Estimates, from a fitted model

# ML-estimated Debye temperature θ_D [kelvins]; ML-estimated formation energy [eV/atom]; ML-estimated shear modulus [GPa]; ML-estimated indentation hardness [GPa]; ML-estimated highest zone-center phonon frequency [cm-1]
H3Ti2Ge3N2 360, -0.50, 38.7, 4.94, 1549
I4/mmm TlTe2Ni2 160, -0.21, 17.2, 2.00, 223
Sr11GaO9 350, -2.62, 36.0, 4.02, 391
Ta6Ni6C 340, -0.37, 110, 11.7, 531
La0.95Sc0.05Cu0.4Te2 210, -1.37, 26.1, 2.25, 187
SrIn12Pt4 210, -0.50, 33.1, 3.83, 180
tetragonal NaAl0.98Ga0.02Si (P4/nmm) 380, -0.20, 22.5, 2.36, 398
tetragonal La0.7Cr0.3Ni0.84Bi2.04 (P4/nmm) 170, -0.48, 26.3, 2.36, 204
LaPd0.2Mg0.8Si3 400, -0.54, 47.7, 5.7, 419
Re3Ge6.86Ga0.14 430, -0.04, 111, 7.8, 280
Hf3InB 290, -0.49, 82, 7.5, 575
AlAu2 210, -0.34, 35.8, 2.78, 237
Be2BrAs 370, -0.65, 34.8, 4.95, 597
In0.9Pb0.1 110, -0.05, 6.9, 0.413, 111
Sr25Te49P33 200, -0.84, 17.2, 2.10, 374
Mo5Si0.62Ge2.38 490, -0.23, 110, 9.4, 396
CuCd2Sn 200, -0.03, 21.9, 1.96, 157
Ta3GeS6 290, -1.08, 51, 5.2, 426
Ca0.6Eu0.4RbFe4As4 250, -0.49, 32.2, 4.13, 317
NbPt2B2C 340, -0.37, 102, 11.9, 968
SiW5C2 390, -0.10, 141, 14.8, 691
YSi2Ni5 440, -0.64, 73, 9.0, 389
NdSi2Mo2C 420, -0.51, 96, 7.4, 592
cubic Mo0.71Re0.29 (Im-3m) 400, 0.01, 124, 6.6, 256
HoCl2.4Br0.6 170, -2.52, 10.1, 1.04, 291
Cu2.9Ag0.1SbSe4 230, -0.22, 21.8, 1.83, 219
ZrPtAs 270, -1.06, 57, 5.2, 259
orthorhombic K2Pd3S4 (Fddd) 180, -0.78, 10.1, 1.48, 390
TaRuSn 260, -0.24, 57, 5.6, 229
tetragonal BaZnAsCl (P4/nmm) 260, -1.52, 24.4, 2.32, 237
BSiNi3 430, -0.43, 82, 10.5, 668
TiTc5 370, -0.13, 92, 5.9, 275